Q: What does ML-DFT-r2SCAN give for the (010) face of orthorhombic Mg7Nb2Si3N12 [Cmce, orthorhombic]?
A: The ionization potential is 4.10 eV.

Q: What does ML-DFT-r2SCAN give for the (121) face of orthorhombic FeRuS3 [Pnma, orthorhombic]?
A: The ionization potential is 5.37 eV.

Task: estimate the ML-DFT-r2SCAN result for the (010) face of monoclinic Rb3KAs2O5 [Cm, monoclinic].
Answer: ionization potential 3.64 eV

Q: What does ML-DFT-r2SCAN give for the (010) face of orthorhombic MgAl3As3Te [Pmc21, orthorhombic]?
A: The ionization potential is 5.37 eV.

Q: What does ML-r²SCAN+rVV10 give for the (110) face of tetragonal ordered CdTe0.75S0.25 [P-4m2, tetragonal]?
A: The ionization potential is 5.71 eV.

Q: What does ML-r²SCAN+U+rVV10 give for the (301) face of cubic Fe3BRh3O10 [I23, cubic]?
A: The ionization potential is 5.44 eV.

Q: What does ML-r²SCAN+rVV10 give for the (10-1) surface of Ca2(CH2O2N)(FO3) [C2]?
A: The ionization potential is 6.38 eV.

Task: estimate the ML-r²SCAN+rVV10 result for the (010) surface of K3TaSe4 [Pnma].
Answer: ionization potential 4.33 eV

Q: What does ML-r²SCAN+rVV10 give for the (011) surface of KLiPaS3 [Cmcm]?
A: The ionization potential is 3.17 eV.

Q: What does ML-DFT-r2SCAN give for the (11-20) surface of Ba3GdIrO6 [R-3c]?
A: The ionization potential is 1.88 eV.

Task: estimate the ML-DFT-r2SCAN result for the (151) surface of Mg4Ti3O10 [C2].
Answer: ionization potential 6.55 eV

Q: What does ML-r²SCAN+rVV10 give for the (301) surface of Zn3O2(CO3) [Pmn21]?
A: The ionization potential is 6.15 eV.

Task: estimate the ML-DFT-r2SCAN result for the (010) face of triclinic K4Ag2Te2S [P-1, triclinic].
Answer: ionization potential 3.45 eV

Task: estimate the ML-DFT-r2SCAN result for the (106) face of tetragonal In3B3As2P4 [I-42d, tetragonal].
Answer: ionization potential 5.29 eV

Q: What does ML-r²SCAN+rVV10 give for the (010) surface of Rb3GdI6 [C2]?
A: The ionization potential is 5.82 eV.

Q: What does ML-r²SCAN+rVV10 give for the (001) surface of CrSI [Pmmn]?
A: The ionization potential is 5.88 eV.

Q: What does ML-r²SCAN+rVV10 give for the (010) face of orthorhombic Fr3SbTe4 [Pnma, orthorhombic]?
A: The ionization potential is 4.04 eV.

Q: What does ML-DFT-r2SCAN give for the (100) face of monoclinic CaTiMoO6 [P21/c, monoclinic]?
A: The ionization potential is 7.42 eV.

Task: estimate the ML-DFT-r2SCAN result for the (001) face of monoclinic Tl9YW3O12 [P21, monoclinic].
Answer: ionization potential 3.54 eV

Task: estimate the ML-DFT-r2SCAN result for the (010) face of orthorhombic CaMgS2 [Cmcm, orthorhombic].
Answer: ionization potential 5.58 eV

Task: estimate the ML-DFT-r2SCAN result for the (01-12) face of rhombohedral KLu2F7 [R-3m, rhombohedral].
Answer: ionization potential 8.37 eV

Q: What does ML-DFT-r2SCAN give for the (10-15) face of trigonal Ba3MgSi2O8 [P-3m1, trigonal]?
A: The ionization potential is 4.64 eV.

Q: What does ML-DFT-r2SCAN give for the (210) face of orthorhombic MoS3 [Pmc21, orthorhombic]?
A: The ionization potential is 5.44 eV.

Task: estimate the ML-r²SCAN+rVV10 result for the (11-20) face of rhombohedral CdAl4As4S [R3m, rhombohedral].
Answer: ionization potential 5.69 eV

Task: estimate the ML-r²SCAN+rVV10 result for the (102) face of orthorhombic Ba2CaTe3 [Fddd, orthorhombic].
Answer: ionization potential 4.55 eV

Q: What does ML-DFT-r2SCAN give for the (11-23) face of rhombohedral NaTi2(AsO4)3 [R-3c, rhombohedral]?
A: The ionization potential is 7.33 eV.

Task: estimate the ML-r²SCAN+U result for the (2-1-13) surface of YFeO3 [R-3].
Answer: ionization potential 5.24 eV

Task: estimate the ML-DFT-r2SCAN result for the (110) face of orthorhombic Sc3AsO7 [C2221, orthorhombic].
Answer: ionization potential 7.07 eV

Task: estimate the ML-DFT-r2SCAN result for the (11-23) surface of YMg3Sb3 [R-3].
Answer: ionization potential 4.42 eV

Task: estimate the ML-r²SCAN+rVV10 result for the (11-20) surface of Rb2TlSbF6 [R3].
Answer: ionization potential 6.07 eV

Task: estimate the ML-r²SCAN+rVV10 result for the (010) face of orthorhombic MgTl2FeSnTe5 [F222, orthorhombic].
Answer: ionization potential 4.75 eV

Task: estimate the ML-DFT-r2SCAN result for the (01-12) surface of Mg3Sc2InRe3N12 [R3].
Answer: ionization potential 5.01 eV